A dilute Sr impurity in cubic iridium (No. 225) was studied in ML-r²SCAN, where its solution enthalpy referenced to the pure solute element equals 3.53 eV.